Every entry in this file is a machine-learned estimate of what the listed functional would return, not a calculated or measured result. Some random noise has been added.

The entry for one Au atom in an interstitial position placed at the ZrAg-on-Si(001) interface (remark: an idealized interface) records the surrogate DFT-r2SCAN energy of segregation (dopant at the optimal interface site minus dopant in the semiconductor) as -3.0 eV.
For a system consisting of one C atom in an interstitial position placed at the Mo3Si (A15)-on-Si(111) interface (remark: an idealized interface), the surrogate DFT-r2SCAN segregation energy (final minus initial energy as the dopant leaves the semiconductor interior for the best interface site) is -1.44 eV.
What does surrogate DFT-HSE06 give for the stepwise interstitial binding energy of a single Zr interstitial trapped by a monovacancy with one Al substituted in its first shell in diamond cubic elemental silicon (Fd-3m, #227) (remark: all defects neutral)? 2.6 eV.
The surrogate DFT-HSE06 functional places the pairing energy (energy released on pairing) for neutral defects for the vacancy–P complex (V_O–P_Ti) in anatase TiO₂ (I4₁/amd) at -0.4 eV.
Method: surrogate DFT-HSE06; property: total binding energy (neutral cluster relative to all its separate neutral parts, positive if bound); structure: a vacancy decorated with two Ge and one S on adjacent substitutional sites in Si-I; value: 3.7 eV.
The short answer is that the surrogate DFT-r2SCAN segregation energy for an extra Na atom between lattice sites where a-SnO2 meets Si(001) (remark: an idealized interface; a learned potential made the glass) is -3.95 eV.
As for the Cd(0001)/TiO2-terminated BaTiO3(001) junction incorporating 6.3 atoms/nm² of N (remark: this method failed a lab check: a work of adhesion's change between two substrates), the relaxed adhesion energy (work per area to split the interface, minimized over which surface keeps the impurity) with surrogate r²SCAN+rVV10 comes out at 0.2 J/m².
What does surrogate DFT-r2SCAN give for the work of separation (relaxed separated slabs minus the joined interface, per unit area, with the impurity on its preferred side) of the Mg(0001)/B-terminated MgB2(0001) interface after the addition of 5.3e14 atoms/cm² of Zr (remark: not checked against measurements)? 2.16 J/m².
Our surrogate DFT-HSE06 estimate of the binding energy (positive if they attract) (between neutral defects) for a Li–Bi defect pair (Liᵢ–Bi(Te)) in zinc telluride is 2.0 eV.
